These calculated values have been blurred a little, so none is exact

Task: estimate the approximate HSE06 result for the 1NN complex of F at an interstitial site with Cl occupying one C site in 4H-SiC.
Answer: complex binding energy for total charge -1 1.04 eV

Task: estimate the approximate HSE06 result for Ga on Si's site next to Sn on Si's site in α-quartz SiO2 (remark: the host may rearrange around Ga_Si–Sn_Si(+1)).
Answer: Fermi-level-dependent binding energy at the valence band's top 0.18 eV

Task: estimate the approximate HSE06 result for a B_Be substitution paired with B substituting for Be in wurtzite BeO.
Answer: association energy for B_Be(+1) + B_Be(+1) → B_Be–B_Be(+2) -0.99 eV

Task: estimate the approximate HSE06 result for O substituting for N paired with interstitial H in hexagonal GaN.
Answer: thermodynamic +2/0 level above the valence band 2.3 eV

Q: What does approximate HSE06 give for Bi replacing a Si atom next to an extra, interstitial Si atom in diamond cubic Si [Fd-3m]?
A: The binding energy (positive if they attract) (Bi_Si(0) + Si_i(-1) → Bi_Si–Si_i(-1)) is 0.57 eV.

Task: estimate the approximate HSE06 result for substitutional N on the O sublattice next to Ta on the Hf site in o-HfO2 [Pca21] (remark: some electrons of N_O–Ta_Hf(-5) may be the host's own; N_O–Ta_Hf(-5) may not be converged; some electrons of N_O–Ta_Hf(-6) may be the host's own; N_O–Ta_Hf(-6) may not be converged).
Answer: ε(-5/-6) above the valence band maximum 6.3 eV

Task: estimate the approximate r2SCAN result for vacancy-mediated Ru_Cu (V_Cu partner) in Cu [Fm-3m] (fcc).
Answer: kinetic barrier to long-range diffusion (in all three dimensions) 1.55 eV

Q: What does approximate HSE06 give for a complex of Al in place of one Zr atom and Ta in place of one Hf atom in Hf0.5Zr0.5O2 in hafnia's polar orthorhombic form, with Hf and Zr in alternate (001) planes?
A: The binding energy (positive if they attract) (Al_Zr(-1) + Ta_Hf(+1) → Al_Zr–Ta_Hf(0)) is 0.27 eV.